According to ML-HSE06, In_Sn in Ag2SnTeS2 (space group #44) (remark: further charges may be stable) has an E(0/+1) - E_VBM of 0.0 eV.